Values estimated by a neural network for known or invented materials.

Formula, Space group, Functional, Reflectance below the gap
trigonal Cd1 Mg1 Se2, P3m1, ML-r2SCAN, 0.153